A fitted model's guesses for materials that may not exist

With ML-HSE06, we obtain for La$_{3}$Po$_{6}$Y [Fdd2, No. 43] an estimated band gap of 1.29 eV.

With ML-r²SCAN and HSE06, we obtain for B$_{2}$Ba$_{2}$ClO$_{6}$Tb [P2$_{1}$/m, No. 11] an electronic contribution to the dielectric constant of 3.02.